{"formula": "La4LiKGe2Te3", "sg": "P3m1, trigonal", "xc": "ML-r2SCAN and r2SCAN+rVV10", "static dielectric constant": 23.9}
{"formula": "Sr2CaAs2", "sg": "P-3m1, trigonal", "xc": "ML-r2SCAN and r2SCAN+rVV10", "static dielectric constant": 16.8}